Machine-learning estimates, not calculations

ML-estimated HSE06 hybrid DFT run on alpha-Al₂O₃, molybdenum–lanthanum defect pair (Mo_Al–La_Al) (remark: shallow levels aren't counted) finished: (+1/0) donor level below the conduction band = 3.7 eV